Estimates for ideal, clean interfaces

Compound & Method & Remark & Work of interfacial separation [J/m^2] \\
\hline
cubic VIr3 (100)/cubic VTc (111) stack & surrogate r2SCAN+rVV10 & - & 5.4 \\
tetragonal lanthanum oxyfluoride (101)/rhombohedral KPrO2 (0001) stack & surrogate r2SCAN+rVV10 & - & 0.33 \\
tetragonal CaGeN2 (110)/tetragonal tellurium dioxide (110) stack & surrogate r2SCAN+rVV10 & - & 1.88 \\
cubic PrHg (111)/cubic sodium (110) stack & surrogate r2SCAN+rVV10 & - & 0.88 \\
cubic ruthenium ditelluride (110)/tetragonal zinc fluoride (110) stack & surrogate r2SCAN+rVV10 & - & 0.56 \\
Pm-3m TmAu(100) on Pm-3m K3OI(100) & surrogate r2SCAN+rVV10 & this method failed a lab check: work of separation & 1.3 \\
tetragonal dihafnium silicide (001)/cubic AuZn (110) stack & surrogate r2SCAN+rVV10 & - & 3.72 \\
tetragonal silver gallium sulfide (101)/tetragonal gold(I) bromide (001) stack & surrogate r2SCAN+rVV10 & - & 0.22 \\